Properties predicted by machine learning.

| crystal | functional | remark | result |
|---|---|---|---|
| In (101)/InGaZnO4 (11-20) | ML-r2SCAN+rVV10 with HSE06 band edges | this method failed a lab check | barrier height Φ_Bn 0.08 eV |
| Se-Si glass (40 at.% Si, balance Se) | ML-r2SCAN+D3 | a learned potential made the glass | energy of formation (E_form) -0.34 eV atom⁻¹ |